This document contains no calculations or measurements, only machine-learned estimates of what each named method would give. Some random noise has been added.

The ML-predicted r2SCAN prediction for the interface segregation energy (referenced to the dopant inside the semiconductor, negative if the best interface site attracts it) of the K/Si(111) interface with an interstitial Ta atom (remark: an idealized interface) is about -1.69 eV.
In ML-predicted HSE06, the neutral binding energy (referenced to the two isolated neutral defects, positive if pairing is favoured) associated with an interstitial vanadium atom directly beside the O-on-Ge substitution in SiGe, ordered as zinc blende (the real alloy is random) is 2.86 eV.
If you need the segregation energy (negative when the best interface site is more stable than a site inside the semiconductor) for one Co atom in an interstitial position at the Yb3Ge5/SiGe(001) interface (remark: an idealized interface), ML-predicted r2SCAN gives about -1.7 eV.
The predicted neutral-state binding energy for a defect pair in SiGe, ordered as zinc blende (the real alloy is random) with Ni substituting for Ge next to P occupying one Ge site, using ML-predicted HSE06, is 1.3 eV.
For a single O interstitial sitting between the Mg film and the Si(001) surface (remark: an idealized interface), we find the ML-predicted r2SCAN segregation energy (dopant energy at the best interface site minus that inside the semiconductor) to be -1.8 eV.
Going by ML-predicted r2SCAN, the segregation energy (dopant energy at the best interface site minus that inside the semiconductor) for one Be atom in place of a host Si atom located at the SiGe(110)/Pt3Si (cementite type) boundary (remark: an idealized interface) should be about -0.84 eV.
ML-predicted r2SCAN predicts the energy of segregation (dopant at the optimal interface site minus dopant in the semiconductor) for the Li_i defect placed at the Na (bcc)-on-Si(001) interface (remark: an idealized interface) to be -0.5 eV.
We report the ML-predicted HSE06 defect-defect binding energy for SiGe, ordered as zinc blende (the real alloy is random) with vanadium occupying one Ge site sitting right next to the W interstitial (remark: all defects neutral) as about 1.65 eV.
For a substitutional N atom at the interface of RhSi on SiGe(001) (remark: an idealized interface), we find the ML-predicted r2SCAN interface segregation energy (referenced to the dopant inside the semiconductor, negative if the best interface site attracts it) to be about -3.5 eV.
[ML-predicted r2SCAN] The segregation energy per atom (most stable interface position minus a position inside the semiconductor) for Ge occupying one Si site located at the Si(111)/ScIr boundary (remark: an idealized interface) is about -0.1 eV.
For substitutional In on the Al site and the Zn-on-Al substitution in adjacent positions in the zinc-blende AlAs lattice, the pair binding energy (neutral charge states, negative if unbound) at the ML-predicted HSE06 level of theory is about 0.2 eV.
Our ML-predicted r2SCAN+rVV10 estimate of the relaxed work of separation for Ir(111) bonded to YF3(111) (β-YF3 structure) with 5.0e14 F atoms per square centimetre in between (remark: this method failed a lab check: a work of adhesion's change between two substrates) is about 1.1 J/m².
For Sn(100) on ReB2(11-20) (rhenium diboride structure) with 0.58 ML of F where the two meet (remark: not checked against measurements), we find the ML-predicted r2SCAN work of separation after relaxation to be 1.2 J/m2.
If you need the bulk-to-interface segregation energy for the Sb/Si(111) heterointerface hosting Bi substituting for Si (remark: an idealized interface), ML-predicted r2SCAN gives about -1.0 eV.
With the ML-predicted r2SCAN+rVV10 functional, the relaxed separation energy per unit area for the W(110)/Si-ended CoSi(111) (FeSi structure) stack with B at a coverage of 3/4 ML between the layers (remark: this method has passed no lab check, and failed one on pairs that react) works out to about 4.5 J/m2.
